A fitted model's guesses for materials that may not exist (not first-principles results).

[ML-r²SCAN] crystalline NiWN₂ gate on a-ZrO₂ (remark: a learned potential made the glass): ideal work of separation with unrelaxed surfaces = 2.15 J/m²
[an ML model of a dielectric-dependent hybrid + spin-orbit coupling] β-(Al₀.₂₅Ga₀.₇₅)₂O₃/β-(In₀.₂₅Ga₀.₇₅)₂O₃ heterostructure on a (010) β-Al₀.₅Ga₁.₅O₃ substrate (remark: this method failed a lab check): conduction band offset of β-In₀.₅Ga₁.₅O₃ with respect to β-Al₀.₅Ga₁.₅O₃ = -1.04 eV
[ML-r²SCAN with HSE06's shift] amorphous (Al₂O₃)₀.₄₄₉(TiO₂)₀.₃₁₅(Ta₂O₅)₀.₁₂₆(SiO₂)₀.₁₁ (remark: a learned potential made the glass; this method failed a lab check): estimated Tauc optical gap = 4.41 eV
[ML-r²SCAN] Ta₃Si gate on a-HfO₂, interfacial oxygen 4.5 nm⁻² (remark: a learned potential made the glass): ideal work of separation with unrelaxed surfaces = 3.31 J/m²
[ML-r²SCAN+rVV10] GeH₁₆C₁₈ (space group R3): hole effective mass mp* = 8.5 m_0
[ML-r²SCAN with HSE06 band edges] Dy₂O₃ (space group C2/m), Te_O, in the growth that favours it most (remark: further charges may be stable): defect formation energy with EF halfway between the VBM and CBM = 2.61 eV
[ML-HSE06 + spin-orbit coupling] GaAs0.5625Sb0.4375/Si0.0625Ge0.875Sn0.0625 on In0.125Ga0.875As(001) (remark: this method failed a lab check): valence band offset of GaAs₀.₅₆₂₅Sb₀.₄₃₇₅ with respect to Si₀.₀₆₂₅Ge₀.₈₇₅Sn₀.₀₆₂₅ = -0.11 eV
[ML-r²SCAN+rVV10] K₈SiGe₇Se₂₀ (space group P2₁/m): B0 = 17.5 GPa